Estimated by a model fitted to DFT

When a complex of Al substituting for Ga and Nb in place of one Ga atom in wurtzite GaN is calculated with ML-predicted HSE06, the fixed-charge binding energy for Al_Ga(0) + Nb_Ga(+2) → Al_Ga–Nb_Ga(+2) is 0 eV.
When palladium on the silicon site beside substitutional aluminum on the silicon sublattice in 4H-SiC is calculated with estimated HSE06, the association energy for Al_Si(-1) + Pd_Si(+1) → Al_Si–Pd_Si(0) is 0.48 eV.
When the first-neighbour pair formed by the Sn-on-Al substitution and Cu at an interstitial site in corundum (Al2O3) is calculated with estimated HSE06, the binding energy of the pair in charge state -2 is 0.82 eV.
When one Co atom in an interstitial position and a single K interstitial side by side in wurtzite AlN (P63mc) is calculated with estimated HSE06, the binding energy of the pair in charge state +1 is 0.34 eV.
When the nearest-neighbour pair of interstitial Hf and the Zr_Hf substitutional defect in HfO2 (Pca21) is calculated with ML-HSE06, the binding energy (positive if they attract) (Zr_Hf(0) + Hf_i(+4) → Zr_Hf–Hf_i(+4)) is 0.19 eV.
We ran ML-predicted HSE06 on the I_O-Sn_Ga complex in β-Ga2O3 and found that its energy lowering upon pairing, I_O(+2) + Sn_Ga(+1) → I_O–Sn_Ga(+3) is -1.14 eV.